| Compound | Symmetry | System | Functional | Remark | Result |
|---|---|---|---|---|---|
| triclinic strontium hafnium oxide (SrHfO₃) | P1̄ | missing hafnium atom, at the allowed chemical potentials that minimize its formation energy | ML-r2SCAN with HSE06 band edges | further charges may be stable | formation energy with Fermi level in mid gap 2.63 eV |
| RbHf2(AsO4)3 | R-3c | - | ML-r²SCAN | - | mean electron mass 0.53 electron masses |
| rhombohedral ZrMg₄Hf₃La₂B₆O₂₄ | R3̄ | - | ML-r²SCAN | - | bulk modulus 150 GPa |
| hexagonal Ba₄S₃ (barium sulfide) | P6₃/m | - | ML-r²SCAN | - | shear modulus 14.0 GPa |
| amorphous Al₀.₇₅Ge₀.₂₅O₀.₉₁₇N₀.₄₇₂ | - | - | ML-HSE06 | a learned potential made the glass | predicted gap with tail states 3.78 eV |
| orthorhombic intermetallic MgPtCuZn | Pmn2₁ | - | ML-r²SCAN | - | shear modulus 37.1 GPa |
| BaTi₀.₅Zr₀.₅O₃–LaScO₃ heterointerface grown on La₀.₅Y₀.₅ScO₃(001) | - | - | an ML model of a dielectric-dependent hybrid with spin–orbit coupling | this method failed a lab check | electron barrier from the first layer into the second 2.12 eV |
| amorphous Si29Sn18Ge7Se46 | - | - | ML-r2SCAN+rVV10 | a learned potential made the glass | formation energy -0.22 eV/atom |
| rhombohedral Ca₄Ce₃PuN₈ (calcium cerium plutonium nitride) | R3̄m | - | ML-r²SCAN | - | mean electron mass 18.0 electron masses |
| P-3m1 MgBr2(0001) on Pmn21 Cu2ZnSiS4(110) | - | - | ML-r2SCAN+rVV10 | this method failed a lab check | work of separation 0.20 J/m² |
| monoclinic Zn₃Al₂Te₆ (zinc aluminum telluride) | C2 | - | ML-DD-r2SCANH with spin-orbit coupling | - | predicted band gap 2.43 eV |
| I4/mcm Mo2B(001) on P21/c ZnSb2(100) | - | - | ML-r2SCAN+rVV10 | this method failed a lab check | work of separation 2.46 J/m² |
| amorphous Si60Mg40 oxynitride with 33% N | - | - | ML-r²SCAN | a learned potential made the glass | formation energy -2.26 eV/atom |
| orthorhombic BaSrGd₄O₈ (barium strontium gadolinium oxide) | Cmcm | - | ML-PBE0 | without LO-TO splitting | top optical phonon 612 cm⁻¹ |
| trigonal InGa₃N₄ (indium gallium nitride) | P3m1 | at a temperature of 300 K | ML-r²SCAN | - | isotopically pure lattice thermal conductivity 91 W/(m K) |
| amorphous Ge21Si12Te67 | - | - | an ML model of a learned potential | - | density 4.91 g/cm³ |